Within an ML model of the study of adsorption in HSE06+D4 (starting from r2SCAN+rVV10's structures), the Ac$_3$Pt$_3$Cu (130) surface (Cmcm) is found to have an energy of adsorption of CO from the D4-corrected HSE06 hybrid functional of -1.55 eV.
Within ML-r2SCAN, the (301) surface of Rh8Bi (I4/mmm) is found to have an E$_{ad}$ of H using r²SCAN of -0.73 eV.